Rough figures, taken from calculations and perturbed at random.

In approximate PBE0, the charge-state transition level (0/-1) referenced to the VBM associated with the strontium-yttrium pair (Sr_Hf–Y_Hf) in hafnium zirconium oxide (HfZrO4) (Pc, ordered arrangement of the alloy atoms) is about 0.76 eV.
Here the charge-state transition level (+1/0) referenced to the VBM for Sn on Hf's site next to W on Hf's site in monoclinic HfO2 (P21/c) is given by approximate r2SCAN as about 2.69 eV.
In this work, the charge-state transition level (0/-1) referenced to the VBM for the beryllium-chlorine pair (Be_Si–Cl_C) in 4H-SiC at the approximate r2SCAN level is 2.56 eV.
Note that the approximate HSE06 charge-state transition level (0/-2) referenced to the VBM for the boron-nitrogen pair (B_Ga–N_As) in gallium arsenide (GaAs) (remark: B_Ga–N_As(-2) has rearranged away from the named sites) is 0.9 eV.
Approximate r2SCAN predicts the charge-state transition level (+5/+4) referenced to the VBM for C on O's site next to Hf on Al's site in α-Al2O3 (R-3c) (remark: C_O–Hf_Al(+5) may not be converged; C_O–Hf_Al(+4) may not be converged; the host may rearrange around C_O–Hf_Al(+4); the host may rearrange around C_O–Hf_Al(+5)) to be about -0.38 eV.
Within approximate PBE0, the charge-state transition level (+1/0) referenced to the VBM for Sr on Hf's site in HfO2 (Pca21) (remark: the host may rearrange around Sr_Hf(+1)) comes to 1.2 eV.
Using approximate r2SCAN, we find that the charge-state transition level (-2/-3) referenced to the VBM for the beryllium-vacancy pair (Be_Ga–V_Ga) in CuAu-I ordered InGaAs2 (P-4m2, ordered arrangement of the alloy atoms) (remark: Be_Ga–v_Ga can rearrange into a lower defect) is 0.73 eV.
Property: charge-state transition level (+1/0) referenced to the VBM; system: the sulfur-vacancy pair (S_N–V_B) in c-BN (remark: S_N–v_B(0) has rearranged away from the named sites); approximate HSE06 value: 1.14 eV.
Approximate PBE0 puts the charge-state transition level (+1/0) referenced to the VBM for the hafnium-zirconium pair (Hf_Al–Zr_Al) in corundum (Al2O3) at 6.13 eV.
Within the approximate HSE06 approximation, the charge-state transition level (0/-1) referenced to the VBM for the nitrogen-silicon pair (N_P–Si_Ga) in gallium phosphide (GaP) takes the value 1.70 eV.
Approximate r2SCAN charge-state transition level (-2/-4) referenced to the VBM for the fluorine-vacancy pair (F_O–V_Y) in cubic Y2O3 (Ia-3) (remark: at or just beyond a band edge in HSE06): 5.38 eV.
For the sulfur-sulfur pair (S_C–S_C) in cubic diamond (C), approximate HSE06 gives the charge-state transition level (-1/-2) referenced to the VBM as about 4.32 eV.
For Sc on Hf's site next to Sr on Hf's site in HfZrO4 (Pc, an ordered alloy) (remark: the host may rearrange around Sc_Hf–Sr_Hf(+2); the host may rearrange around Sc_Hf–Sr_Hf(+1)), we find the approximate PBE0 charge-state transition level (+2/+1) referenced to the VBM to be 0.74 eV.
Density functional theory with approximate PBE0 puts the charge-state transition level (-1/-3) referenced to the VBM for Zn on Al's site next to Zr on Al's site in alpha-Al2O3 (R-3c) (remark: Zn_Al–Zr_Al(-3) has rearranged away from the named sites; some electrons of Zn_Al–Zr_Al(-3) may be the host's own) at 8.3 eV.
For Lu on Hf's site next to a vacancy of O in monoclinic HfO2 (P21/c) (remark: at or just beyond a band edge in HSE06), the charge-state transition level (-2/-3) referenced to the VBM at the approximate PBE0 level of theory is 6.4 eV.
